Learned estimates of DFT results for real and hypothetical materials

When SnInSi glass (atomic ratio Sn:In:Si = 77:7:16) is calculated with ML-DFT-r2SCAN (remark: a learned potential made the glass), the static relative permittivity is 24. We ran ML-DFT-r2SCAN on Zr22.7Ti7Si2.7Hf1O66.7 glass (remark: a learned potential made the glass) and found that its static relative permittivity is 22. We ran ML-DFT-r2SCAN on Al–Si–Nb–O–N glass (25.5 at.% Al, 13.6 at.% Si, 2.1 at.% Nb, 35.3 at.% O and 23.5 at.% N) (remark: a learned potential made the glass) and found that its static relative permittivity is 9. When amorphous In81Zn11Ga8 oxide is calculated with ML-DFT-r2SCAN (remark: a learned potential made the glass), the static relative permittivity is 16. When Sn12.4Zn11.6Al9.6Ga6.4O60.2 glass is calculated with ML-DFT-r2SCAN (remark: a learned potential made the glass), the static relative permittivity is 12. We ran ML-DFT-r2SCAN on Ti16.8In11Al8.8O63.4 glass (remark: a learned potential made the glass) and found that its static relative permittivity is 19. When GaGeTe glass (atomic ratio Ga:Ge:Te = 23:30:47) is calculated with ML-DFT-r2SCAN (remark: a learned potential made the glass), the static relative permittivity is 20. When Si–Zr–O–N glass (32.1 at.% Si, 3.2 at.% Zr, 53.1 at.% O and 11.7 at.% N) is calculated with ML-DFT-r2SCAN (remark: a learned potential made the glass), the static relative permittivity is 5.4. We ran ML-DFT-r2SCAN on Zn18.8In10.9Hf9.6Al2.5O58.2 glass (remark: a learned potential made the glass) and found that its static relative permittivity is 16. When amorphous Te85Sn12As3 oxide is calculated with ML-DFT-r2SCAN (remark: a learned potential made the glass), the static relative permittivity is 21. We ran ML-DFT-r2SCAN on Hf–Al–Si–O–N glass (14.1 at.% Hf, 13.7 at.% Al, 10.3 at.% Si, 47.7 at.% O and 14.3 at.% N) (remark: a learned potential made the glass) and found that its static relative permittivity is 12. We ran ML-DFT-r2SCAN on MgSiSe glass (atomic ratio Mg:Si:Se = 30:35:35) (remark: a learned potential made the glass) and found that its static relative permittivity is 11.